Surrogate-model predictions for materials that may not exist:

We ran ML-r²SCAN+rVV10 on CdTe (100) covered by LaPd3 (100) (remark: this method failed a lab check) and found that its work of interfacial separation is 1.9 J m⁻².
When rhombohedral Al2O3 (0001) covered by Ca (110) is calculated with ML-r²SCAN+rVV10 (remark: this method failed a lab check), the work of interfacial separation is 2.1 J m⁻².
When BaSe (100) covered by PrSF (001) is calculated with ML-r²SCAN+rVV10 (remark: this method failed a lab check), the work of interfacial separation is 0.5 J m⁻².
When SrTe (100) covered by cubic ZrO2 (110) is calculated with ML-r²SCAN+rVV10 (remark: this method failed a lab check), the work of interfacial separation is 0.7 J m⁻².
We ran ML-r²SCAN+rVV10 on AgYTe2 (001) covered by Ru7B3 (0001), coincidence cell 2 (remark: this method failed a lab check) and found that its work of interfacial separation is 2.3 J m⁻².
When cubic GaN (110) covered by WB2 (0001) is calculated with ML-r²SCAN+rVV10 (remark: this method failed a lab check), the work of interfacial separation is 3.5 J m⁻².
When Hf3Ge (110) covered by Pd4Se (110) is calculated with ML-r²SCAN+rVV10 (remark: this method failed a lab check), the work of interfacial separation is 5.2 J m⁻².
We ran ML-r²SCAN+rVV10 on PrScO3 (101) covered by Fe2B (101) (remark: this method failed a lab check) and found that its work of interfacial separation is 1.9 J m⁻².
We ran ML-r²SCAN+rVV10 on BaZnO2 (10-10) covered by Nb3Si2 (100) (remark: this method failed a lab check) and found that its work of interfacial separation is 2.6 J m⁻².
When Pm-3m TaIr3(100) on F-43m ZnSe(110) is calculated with ML-r²SCAN+rVV10 (remark: this method failed a lab check), the work of interfacial separation is 2.5 J m⁻².
When Lu (0001) covered by Nb5Se4 (110) is calculated with ML-r²SCAN+rVV10 (remark: this method failed a lab check), the work of interfacial separation is 2.2 J m⁻².
When CoPt (100) covered by BaAu2O4 (112) is calculated with ML-r²SCAN+rVV10 (remark: this method failed a lab check), the work of interfacial separation is 3.6 J m⁻².
When V3Ge (111) covered by Sr3V2O8 (0001) is calculated with ML-r²SCAN+rVV10 (remark: this method failed a lab check), the work of interfacial separation is 2.0 J m⁻².
We ran ML-r²SCAN+rVV10 on BiOI (001) covered by Xe (110) (remark: this method failed a lab check) and found that its work of interfacial separation is 0.1 J m⁻².
We ran ML-r²SCAN+rVV10 on Na2S (110) covered by W5Si3 (110) (remark: this method failed a lab check) and found that its work of interfacial separation is 1.2 J m⁻².
We ran ML-r²SCAN+rVV10 on ScAlO3 (100) covered by GeSe (100) (remark: this method failed a lab check) and found that its work of interfacial separation is 0.5 J m⁻².